Surrogate-model predictions

4H-silicon carbide, vacancy-mediated fluorine diffusion on the silicon sublattice, charge state 0 by ML-r2SCAN meta-GGA -> migration barrier 6.45 eV
monoclinic hafnium oxide, lithium–potassium defect pair (LiHf–KHf) by estimated HSE06 hybrid DFT (remark: shallow levels aren't counted) -> trap level Et − Ev (-/0) 1.19 eV